To the reader: each result here is what a machine-learned model estimates the named functional would give, not a calculation or measurement. Some random noise has been added.

For a complex of one Cr atom adsorbed on the sheet and the Cu adatom at nearest-neighbour separation in MoSe₂ monolayer, we find the ML-HSE06 complex binding energy (sum of the two neutral formation energies minus that of the neutral pair) to be 1.1 eV.
As for an interface holding H at a dose of 1.0e15 cm^-2 between Rh(111) and LaPO₄(010) (remark: not checked against measurements), the relaxed separation work with ML-r2SCAN comes out at 0.3 J m-2.
Property: interfacial segregation energy; system: the Pd/Si(100) interface with an extra Ru atom between lattice sites (remark: an idealized interface); ML-r2SCAN value: about -2.02 eV.
If you need the segregation energy (negative when the best interface site is more stable than a site inside the semiconductor) for one Sc atom in an interstitial position sitting between the EuSi₂ film and the Si(110) surface (remark: an idealized interface), ML-r2SCAN gives -3.4 eV.
The relaxed film-substrate work of separation obtained with ML-r²SCAN+rVV10 for an overlayer of Zn(0001) on LaScO₃(100) with a sheet density of 4.4e14 B atoms per cm² at the buried interface (remark: this method failed a lab check: a work of adhesion's change between two substrates) is about 1.2 J m-2.
The ML-HSE06 result for the trap binding energy (last interstitial only, all species neutral, positive if trapped) of one Cr atom in an interstitial position added to a vacancy with one P on neighbouring lattice sites in diamond cubic Si (No. 227) is 3.5 eV.
For reference, the ML-r²SCAN+rVV10 relaxed separation work for the Ni(111)/LaInO₃(100) boundary decorated with 11.7 H atoms per square nanometre (remark: this method failed a lab check: a work of adhesion's change between two substrates) is 1.15 J m-2.
We consider a single Zn atom replacing Si in the interfacial region of VGe₂/Si(110) (remark: an idealized interface), for which the ML-r2SCAN interfacial segregation energy is -1.65 eV.
This section concerns a Br–Zr defect pair (Br_Ge–Zr_i) in zincblende SiGe (atomically ordered alloy), whose pairing energy for neutral defects (isolated defects minus complex) in ML-HSE06 is 2.6 eV.
The ML-HSE06 functional places the binding energy of the complex (> 0 is attractive) for neutral pair from neutral constituents for a lithium–scandium defect pair (Li_i–Sc_i) in beta-silicon nitride at about 0.8 eV.
Our ML-r²SCAN+rVV10 estimate of the relaxed separation energy per unit area for a layer of Ag(111) on a substrate of OsO₂(101) with 5.1e14 N atoms per square centimetre sandwiched between them (remark: this method has passed no lab check, and failed one on pairs that react) is 1.0 J m-2.
ML-HSE06 association energy (neutral pair from neutral constituents, positive means attraction) for the complex formed by B incorporated on the Si sublattice and Cd incorporated on the Ge sublattice in zinc-blende SiGe (an ordered alloy): 0.6 eV.
Based on ML-HSE06, the overall binding energy for the vacancy-centred AlGe2V cluster in elemental silicon (remark: all defects neutral) is estimated at 2.4 eV.
The entry for the N_i defect at the interface between a-Mg₀.₈Al₀.₂O₁.₁ and Si(100) (remark: an idealized interface; a learned potential made the glass) records the ML-r2SCAN segregation energy (best interface site versus semiconductor bulk, negative values favour pile-up) as about -1.3 eV.
The ML-r2SCAN functional places the relaxed work of adhesion for a layer of Sn(100) on a substrate of ZnAl₂O₄(001) with 13.8 atoms of B per square nanometre sandwiched between them (remark: not checked against measurements) at 0.7 J m-2.
